Output of a DFT surrogate for possibly hypothetical materials (not simulated directly):

According to ML-r²SCAN+rVV10, MoScLaO₆ (P312) has a predicted energy band gap of 2.82 eV.

According to ML-r²SCAN+rVV10, VMgRbS₄ (P2₁/m) has a m_h* of 1.37 mₑ.

According to ML-r²SCAN+rVV10, Cmcm TlI(010) on Fd-3m ZnGa2O4(110) (remark: this method failed a lab check) has a W_sep of 0.60 J m-2.

According to ML-r²SCAN+rVV10, two-layer Ni₂SbS₂ (remark: this method failed a lab check) has a work of separation W_sep of 0.500 J m-2.

According to ML-r²SCAN+rVV10, Co(0001) on top of TaSi₂(10−11) (remark: this method failed a lab check) has a W_sep of 3.93 J m-2.

At the ML-r²SCAN with HSE06 band edges level, CdZnTe₂(001) with an YPt₃ overlayer (remark: this method failed a lab check) shows an electron injection barrier of 0.59 eV.

According to ML-r2SCAN meta-GGA, 6H-SiC(0001) with a ScRh₃ overlayer has an energy per unit interface area of 0.54 J m-2.

According to ML-r²SCAN+rVV10 with HSE06 band edges, Li₃N(10-10) (P6/mmm) deposited on NaH(100) (Fm-3m) has a valence band step from NaH to Li₃N of 1.85 eV.

At the ML-r2SCAN meta-GGA level, Ga₂AsP(001) with a Zr₂Ga overlayer shows an energy per unit interface area of -0.26 J m-2.

According to ML-r2SCAN meta-GGA, Ga₃₄Cu₁₀Ta₇ (Cmmm) has a ħω_p of 2.86 eV.

At the ML model of a learned potential level, non-crystalline SiO₂–Sc₂O₃–MgO (77.8 mol% SiO₂, 8.1 mol% Sc₂O₃, 14.1 mol% MgO) shows a mass density of 2.46 g/cc.

According to ML-r²SCAN with hybrid band edges, a film of a-La₀.₈Ga₀.₂O₁.₅ on InAlAs₂ (remark: a learned potential made the glass; this method failed a lab check) has a conduction band offset (La₀.₈Ga₀.₂O₁.₅ minus InAlAs₂) of 1.76 eV.

At the ML-r2SCAN meta-GGA level, PtScY₂ (Pnma) shows an E_f of -0.74 eV atom⁻¹.

According to ML-r²SCAN, quasi-harmonic to first order, Pt₁₁Ca₃ (Immm) has a direction-averaged linear expansion coefficient α_L(300 K) computed with the r2SCAN functional of 10.1 ppm/K.

At the ML-r²SCAN with HSE06 band edges level, F replacing O (F(O)) in Ge₂WO₇ (C2) (in the growth that favours it most) (remark: further charges may be stable) shows an energy of defect formation with the Fermi level at the gap centre of -0.62 eV.

According to ML-r2SCAN meta-GGA, Y₂Mg₃Mn₂P₂₀Pt₃ (Pbam) has a predicted energy band gap of 0.05 eV.

At the ML-r2SCAN meta-GGA level, Pd₄TiSb₅ (P4/mmm) (remark: without LO-TO splitting) shows an ω_max(Γ) of 212 cm^-1.

At the ML-r²SCAN+rVV10 level, amorphous Sc35Hf34Zr16Al15 oxide (remark: a learned potential made the glass) shows a modulus of elasticity in tension of 143 GPa.

At the ML-r²SCAN+rVV10 with HSE06 band edges level, ZrGeO₄(001) (I4₁/a) with a CuMnAs(100) (P4/nmm) overlayer (remark: this method failed a lab check) shows an electron injection barrier of 1.16 eV.

According to ML-r2SCAN meta-GGA, a-Co₈₂Zr₉Fe₉ (at.%) (remark: a learned potential made the glass) has an E_form of 0.03 eV atom⁻¹.

At the ML-r²SCAN+rVV10 level, amorphous Al90Zr10 oxide (remark: a learned potential made the glass) shows an E_form of -3.28 eV atom⁻¹.

According to ML-r²SCAN+rVV10, the (103) surface of CuMgZnGaSe4 (I-4) has an E_surf of 0.68 J m-2.

According to ML-r2SCAN meta-GGA, a (132) slab of SnLa₂O (Cmcm) has a WF of 2.76 eV.

According to ML-HSE06 hybrid DFT, LaCrIrO6 (Pmc21) has a clamped-ion dielectric permittivity ε(∞) of 8.1.

At the ML-r2SCAN meta-GGA level, Zr₃V₃Si₇Ir₃Rh₇ (P-4) shows an E_f of -0.89 eV atom⁻¹.

At the ML-r2SCAN meta-GGA level, non-crystalline Si₀.₄₅Sr₀.₄₃Ti₀.₁₂O₁.₁N₀.₃₁ (remark: a learned potential made the glass) shows a predicted gap with tail states of 2.68 eV.

According to ML-r²SCAN+rVV10, non-crystalline Ge₄Sb₇₇S₁₉ (at.%) (remark: a learned potential made the glass) has a modulus of elasticity in tension of 30.0 GPa.

At the ML-r²SCAN+rVV10 with HSE06 band edges level, Ba₂ZrS₄(110) (I4/mmm) deposited on InP(100) (F-43m) shows a valence band step from InP to Ba₂ZrS₄ of -1.00 eV.

At the ML-r2SCAN meta-GGA level, a single S ↔ Cs site swap in Ti₂Sc₃Cs₃S₁₀ (Cm) (charge: 0) shows an energy required to interchange two atoms on nearby lattice sites of 3.32 eV.

According to ML-RPBE, the (010) surface of Li2FeMoSe4 (Pmn21) has a ΔE_ads(OH) at the RPBE level of 0.72 eV.

At the ML-r²SCAN+U level, Ni₂V₅Al₆SrO₂₀ (P1) (at 300 K) shows a lattice thermal conductivity κ_pure of isotopically pure material of 6.8 W m⁻¹ K⁻¹.

At the ML-r2SCAN meta-GGA level, La6Co2Si3Ge3 (I-4m2) (remark: without LO-TO splitting) shows an ω_max(Γ) of 320 cm^-1.